These calculated values have been blurred a little, so none is exact

| Formula | Symmetry | Case | Theory | Remark | Result |
|---|---|---|---|---|---|
| monoclinic HfO2 | - | Sc at a site normally held by Hf as a nearest neighbour of the Sc_Hf substitutional defect | approximate HSE06 | - | binding energy with pair and constituents neutral 1.27 eV |
| HfZrO4 | Pc | Ga_Hf substitutional defect and one C atom in place of a host O atom side by side, an ordered alloy | approximate HSE06 | the host may rearrange around C_O(+4) | binding energy (positive if they attract) (C_O(+4) + Ga_Hf(-1) → C_O–Ga_Hf(+3)) 2.44 eV |